Ge3Pt (Pm-3m) by ML-r2SCAN => shear modulus G 26.0 GPa
BAs(110) (F-43m)/Ca2SnO4(101) (Pbam) interface by ML-r2SCAN+rVV10 with HSE06 band edges => ΔE_v (BAs relative to Ca2SnO4) 2.91 eV
ZrSi3 on a-SiO2 by ML-r2SCAN (remark: a learned potential made the glass; this method failed a lab check) => effective gate work function φ_m,eff 4.18 eV
K6MgW2Cl12 (Fm-3m) by ML-r2SCAN => hole effective mass 6.3 mₑ
Sc(0001) on YVO4(110) (zircon structure) by ML-r2SCAN+rVV10 with HSE06 band edges => Schottky barrier to the conduction band 0.33 eV
PbSnO3/PbTiO3 on KTa0.25Nb0.75O3(001) by an ML model of a dielectric-dependent hybrid with spin–orbit coupling (remark: this method failed a lab check) => ΔE_v (PbSnO3 relative to PbTiO3) -0.59 eV
Y3InO6 (R-3), Mg on Y's site by ML-DD-RSH-CAM (remark: further charges may be stable) => acceptor level (0/-) above E_v 2.13 eV
orthorhombic iron silver boride Fe6Ag2B (Pnnm, #58), (010) face by ML-r2SCAN => E_vac − E_F 4.16 eV